Q: What does ML-r²SCAN+rVV10 give for the (001) surface of Ni5CoSe12 [C2/m]?
A: The surface energy γ is 0.27 J m⁻².

Task: estimate the ML-r²SCAN and r²SCAN+rVV10 result for DyErBi2Te6 [Cmcm].
Answer: low-frequency dielectric constant 30.6

Task: estimate the ML-DFT-r2SCAN result for Nb4OsRuRh8W3 [C2].
Answer: modulus of elasticity in shear 133 GPa

Q: What does ML-DFT-HSE06 give for the (311) surface of Tl2Ge2O7 [Fd-3m] (from the bulk band edges)?
A: The E_vac − E_VBM is 7.93 eV.

Q: What does ML-DFT-r2SCAN give for SnGeO [Ama2]?
A: The plasma energy ħω_p is 4.97 eV.

Task: estimate the ML-DFT-r2SCAN result for LiAlSi2As4 [Pc].
Answer: r2SCAN-BTE orientationally averaged lattice thermal conductivity at 300 K in the isotopically pure limit 22.2 W/mK

Q: What does ML-r²SCAN+rVV10 give for Mo (110) on top of Pt2Si (112) (ThH2 structure) (remark: this method failed a lab check)?
A: The reversible work per unit area to separate the interface into two free surfaces is 4.24 J m⁻².

Task: estimate the ML-DFT-r2SCAN result for TaNi3 on AlGaSb2(001).
Answer: interfacial energy 0.78 J m⁻²

Task: estimate the ML-DFT-r2SCAN result for LaMgCrS4 [Imma].
Answer: bulk modulus B 69 GPa

Task: estimate the ML-DFT-r2SCAN result for Mg2HgAs2 [Ibam].
Answer: me* 0.172 m₀

Q: What does ML-r²SCAN+rVV10 give for Cs3YAc2S6 [Fmm2]?
A: The valence-band hole effective mass is 1.44 m₀.

Q: What does ML-HSE06 + spin-orbit coupling give for the Al0.1875Ga0.8125As0.3125P0.6875/In0.0625Al0.9375As0.625Sb0.375 interface (substrate: InP(001)) (remark: this method failed a lab check)?
A: The hole barrier from Al0.1875Ga0.8125As0.3125P0.6875 into In0.0625Al0.9375As0.625Sb0.375 is 0.00 eV.